Estimated by a model fitted to DFT

## P21/m HfS3(001) on R-3 MgPdF6(11-20)
surrogate r2SCAN+rVV10 results
separation work: 0.32 J m⁻²